All results below come from a machine-learned surrogate that estimates what the named method would give; none is a calculation or measurement. Some random noise has been added.

Checked the ML-r2SCAN impurity-modified work of separation for an overlayer of Cu(111) on NiSi(011) with 11.3 P atoms per square nanometre at the buried interface (remark: not checked against measurements) and got 1.5 J m⁻².
The value we adopt for the ML-HSE06 incremental binding energy (separate cluster and interstitial minus the combined complex, all neutral) of the Co interstitial bound to a dopant-vacancy complex of composition AsV in diamond cubic Si is 4.24 eV.
The table lists the ML-HSE06 interstitial binding energy (relative to the existing neutral cluster and a distant neutral interstitial, positive if bound) for the complex formed when the Au interstitial joins a vacancy whose nearest neighbours include four Mg in α-germanium as 3.6 eV.
Here the binding energy (isolated defects minus complex) for neutral defects for a complex of F incorporated on the Si sublattice and Ga incorporated on the Si sublattice (F(Si)–Ga(Si)) in zinc-blende SiGe (chemically ordered alloy) is given by ML-HSE06 as 0.9 eV.
The work of separation (relaxed, with the impurity staying on whichever surface gives the lower energy) obtained with ML-r2SCAN for Ag(111) in contact with Zr-terminated CaZrO3(010) across an interface containing 3.1e14 atoms/cm² of C (remark: not checked against measurements) is 0.9 J m⁻².
The value we adopt for the ML-r2SCAN relaxed work of separation (impurity left on the energetically preferred surface) of the TiN(001)-on-ReB2(11-20) interface carrying O at 0.62 monolayer coverage (remark: not checked against measurements) is about 1.4 J m⁻².
At the ML-r2SCAN level, the relaxed separation work for the Au(001)/Pd2Si(0001) interface with 2.8 F atoms per square nanometre (remark: not checked against measurements) is about 1.32 J m⁻².
